Output of a DFT surrogate for materials that may not exist (not calculations):

Task: estimate the ML-r2SCAN + spin-orbit coupling result for Rb₂Na₄AlBO₆ (P2₁2₁2).
Answer: valence-band linear Rashba/Dresselhaus spin-splitting coefficient 0.0659 eV Å

Task: estimate the ML-r2SCAN + spin-orbit coupling result for BaPdF₄ (Fddd).
Answer: valence-band linear Rashba/Dresselhaus spin-splitting coefficient 0.0000 eV Å

Q: What does ML-r2SCAN + spin-orbit coupling give for Be₆SiO₈ (Pmn2₁)?
A: The valence-band linear Rashba/Dresselhaus spin-splitting coefficient is 0.0448 eV Å.

Task: estimate the ML-r2SCAN + spin-orbit coupling result for Ir(HF₂)F₄ (C2/m).
Answer: valence-band linear Rashba/Dresselhaus spin-splitting coefficient 0.0000 eV Å

Q: What does ML-r2SCAN + spin-orbit coupling give for NaAuF₄ (I4/mcm)?
A: The valence-band linear Rashba/Dresselhaus spin-splitting coefficient is 0.0000 eV Å.

Q: What does ML-r2SCAN + spin-orbit coupling give for Ba₃LaP₃ (Pnma)?
A: The valence-band linear Rashba/Dresselhaus spin-splitting coefficient is 0.0000 eV Å.

Q: What does ML-r2SCAN + spin-orbit coupling give for CaBe3O4 (Pmn21)?
A: The valence-band linear Rashba/Dresselhaus spin-splitting coefficient is 0.0586 eV Å.

Task: estimate the ML-r2SCAN + spin-orbit coupling result for K₂HgCl₄ (I4/mmm).
Answer: valence-band linear Rashba/Dresselhaus spin-splitting coefficient 0.0000 eV Å

Q: What does ML-r2SCAN + spin-orbit coupling give for K₃Ba₂SeBr₉ (I4/mmm)?
A: The valence-band linear Rashba/Dresselhaus spin-splitting coefficient is 0.0000 eV Å.

Task: estimate the ML-r2SCAN + spin-orbit coupling result for Ge₁₀H₁₈N₄O₄S₃ (P1̄).
Answer: valence-band linear Rashba/Dresselhaus spin-splitting coefficient 0.0000 eV Å

Q: What does ML-r2SCAN + spin-orbit coupling give for Ba3Sr4Ca9Te16 (Cmmm)?
A: The valence-band linear Rashba/Dresselhaus spin-splitting coefficient is 0.0000 eV Å.

Q: What does ML-r2SCAN + spin-orbit coupling give for Sr₂CaMgZr₄O₁₂ (P2₁2₁2₁)?
A: The valence-band linear Rashba/Dresselhaus spin-splitting coefficient is 0.0709 eV Å.

Task: estimate the ML-r2SCAN + spin-orbit coupling result for In4N2SeS2 (C2/m).
Answer: valence-band linear Rashba/Dresselhaus spin-splitting coefficient 0.0000 eV Å

Q: What does ML-r2SCAN + spin-orbit coupling give for Ra₆PtO₅ (C2/m)?
A: The valence-band linear Rashba/Dresselhaus spin-splitting coefficient is 0.0000 eV Å.

Task: estimate the ML-r2SCAN + spin-orbit coupling result for Tl₂Ce₂SrS₆ (C2/m).
Answer: valence-band linear Rashba/Dresselhaus spin-splitting coefficient 0.0000 eV Å

Q: What does ML-r2SCAN + spin-orbit coupling give for Ba₂ZnSbAs (P2₁/m)?
A: The valence-band linear Rashba/Dresselhaus spin-splitting coefficient is 0.0000 eV Å.